Machine-learning estimates, not calculations

surrogate r2SCAN+rVV10 predicts that Fm-3m Au(111) on F-43m CdS(111)B (remark: this method failed a lab check: work of separation) has a work per unit area to separate the interface into two free surfaces of 0.79 J m⁻².

surrogate r2SCAN+rVV10 gives the lanthanum dihydride (111) [Fm-3m]/barium carbonate (100) [Pnma] interface (remark: this method failed a lab check: work of separation) a work per unit area to separate the interface into two free surfaces of 0.73 J m⁻².

surrogate r2SCAN+rVV10 predicts that Fe(110) on TiSi-ended Ti5Si3(10−11) (Mn5Si3 structure) (remark: this method has passed no lab check, and failed one on pairs that react) has a reversible work per unit area to separate the interface into two free surfaces of 3.69 J m⁻².

surrogate r2SCAN+rVV10 gives silver(001) bonded to N-ended ditantalum nitride (11−21) (remark: this method has passed no lab check, and failed one on pairs that react) a reversible work per unit area to separate the interface into two free surfaces of 1.5 J m⁻².

surrogate r2SCAN+rVV10 gives Cmcm ScSi(111) on I4/mmm Pt2Si(101) a work per unit area to separate the interface into two free surfaces of 2.68 J m⁻².

surrogate r2SCAN+rVV10 gives Fm-3m LaMg3(111) on F-43m ScPtSb(110) (remark: this method failed a lab check: work of separation) a work per unit area to separate the interface into two free surfaces of 2.13 J m⁻².

surrogate r2SCAN+rVV10 gives the magnesium diboride (10-11) [P6/mmm]/tantalum diboride (10-11) [P6/mmm] interface a work per unit area to separate the interface into two free surfaces of 4.42 J m⁻².

surrogate r2SCAN+rVV10 predicts that the TiRe(100) [Pm-3m]/bismuth telluride (0001) [R-3m] interface (remark: this method failed a lab check: work of separation) has a work per unit area to separate the interface into two free surfaces of 2.51 J m⁻².

surrogate r2SCAN+rVV10 predicts that the Hf<sub>3</sub>Si<sub>2</sub>(110) [P4/mbm]/titanium diantimonide (110) [I4/mcm] interface has a work per unit area to separate the interface into two free surfaces of 3.07 J m⁻².

surrogate r2SCAN+rVV10 gives the Rb<sub>2</sub>HgO<sub>2</sub>(001) [I4/mmm]/barium zirconate (100) [Pm-3m] interface a work per unit area to separate the interface into two free surfaces of 1.86 J m⁻².

surrogate r2SCAN+rVV10 predicts that the strontium tungstate (101) [I4<sub>1</sub>/a]/dicesium trisulfide (110) [Cmc2<sub>1</sub>] interface has a work per unit area to separate the interface into two free surfaces of 0.45 J m⁻².

surrogate r2SCAN+rVV10 predicts that the MgCu<sub>2</sub>(110) [Fd-3m]/Mo<sub>5</sub>Ge<sub>3</sub>(110) [I4/mcm] interface has a work per unit area to separate the interface into two free surfaces of 3.27 J m⁻².

surrogate r2SCAN+rVV10 predicts that the bismuth(0001) [R-3m]/calcium fluoride (111) [Fm-3m] interface (remark: this method failed a lab check: work of separation) has a work per unit area to separate the interface into two free surfaces of 0.24 J m⁻².

surrogate r2SCAN+rVV10 predicts that the tantalum(100) [Im-3m]/boron phosphide (100) [F-43m] interface (remark: this method failed a lab check: work of separation) has a work per unit area to separate the interface into two free surfaces of 5.46 J m⁻².

surrogate r2SCAN+rVV10 predicts that Pm-3m VRh3(111) on Fm-3m Cs2GeF6(111) (remark: this method failed a lab check: work of separation) has a work per unit area to separate the interface into two free surfaces of 0.35 J m⁻².

surrogate r2SCAN+rVV10 gives the Nb<sub>21</sub>S<sub>8</sub>(100) [I4/m]/palladium monogermanide (101) [Pnma] interface a work per unit area to separate the interface into two free surfaces of 2.7 J m⁻².

surrogate r2SCAN+rVV10 predicts that the titanium hydride (112) [I4/mmm]/titanium digermanide (010) [Fddd] interface has a work per unit area to separate the interface into two free surfaces of 1.99 J m⁻².

surrogate r2SCAN+rVV10 predicts that the HoHg(110) [Pm-3m]/zirconium dodecaboride (100) [Fm-3m] interface has a work per unit area to separate the interface into two free surfaces of 3.13 J m⁻².

surrogate r2SCAN+rVV10 gives I4/mmm MoSi2(101) on R-3 Y6WO12(10-11) (remark: this method failed a lab check: work of separation) a work per unit area to separate the interface into two free surfaces of 2.09 J m⁻².

surrogate r2SCAN+rVV10 gives the lutetium phosphate (100) [I4<sub>1</sub>/amd]/bismuth oxytelluride (112) [I4/mmm] interface a work per unit area to separate the interface into two free surfaces of 0.69 J m⁻².

surrogate r2SCAN+rVV10 predicts that C2/m Ni3Sn4(20-1) on P-6m2 NbN(10-10) has a work per unit area to separate the interface into two free surfaces of 1.38 J m⁻².

surrogate r2SCAN+rVV10 gives R-3m Bi2Te2S(0001) on Pbam Bi2Al4O9(001) a work per unit area to separate the interface into two free surfaces of 0.22 J m⁻².

surrogate r2SCAN+rVV10 predicts that the silver molybdate (110) [Fd-3m]/lanthanum aluminate (110) [Pm-3m] interface has a work per unit area to separate the interface into two free surfaces of 1.59 J m⁻².

surrogate r2SCAN+rVV10 gives the rhodium(111) [Fm-3m]/molybdenum(110) [Im-3m] interface a work per unit area to separate the interface into two free surfaces of 5.58 J m⁻².

surrogate r2SCAN+rVV10 gives Cmcm Nb2B3(010) on R3m BaTiO3(11-20) (remark: this method failed a lab check: work of separation) a work per unit area to separate the interface into two free surfaces of 2.04 J m⁻².

surrogate r2SCAN+rVV10 predicts that the Ba<sub>2</sub>ZnO<sub>3</sub>(001) [C2/c]/copper(I) chloride (110) [F-43m] interface has a work per unit area to separate the interface into two free surfaces of 1.03 J m⁻².

surrogate r2SCAN+rVV10 predicts that the tantalum arsenide (001) [I4<sub>1</sub>md]/LaRh<sub>2</sub>(100) [Fd-3m] interface has a work per unit area to separate the interface into two free surfaces of 4.03 J m⁻².

surrogate r2SCAN+rVV10 predicts that I4/m Ti4O5(101) on R-3m LiPb(11-20) has a work per unit area to separate the interface into two free surfaces of 1.72 J m⁻².

surrogate r2SCAN+rVV10 predicts that CuPd(110) bonded to B-ended vanadium diboride (0001) (remark: this method has passed no lab check, and failed one on pairs that react) has a reversible work per unit area to separate the interface into two free surfaces of 3.78 J m⁻².

surrogate r2SCAN+rVV10 predicts that the indium(110) [I4/mmm]/tin diselenide (0001) [P-3m1] interface (remark: this method failed a lab check: work of separation) has a work per unit area to separate the interface into two free surfaces of 1.18 J m⁻².

surrogate r2SCAN+rVV10 predicts that the chromium antimonide (10-10) [P6<sub>3</sub>/mmc]/ruthenium diantimonide (010) [Pnnm] interface (remark: this method failed a lab check: work of separation) has a work per unit area to separate the interface into two free surfaces of 1.41 J m⁻².

surrogate r2SCAN+rVV10 predicts that the hafnium(0001) [P6<sub>3</sub>/mmc]/vanadium diboride (10-11) [P6/mmm] interface has a work per unit area to separate the interface into two free surfaces of 4.96 J m⁻².